Properties predicted by machine learning for real and hypothetical materials (not first-principles results)

[ML-DFT (r2SCAN)] CuCoTiS4 [Imma]: estimated bandgap = 0.00 eV
[ML-r²SCAN+rVV10] Tl2Ba12Rb10Ge3Cl24 [#12]: estimated bandgap = 0.54 eV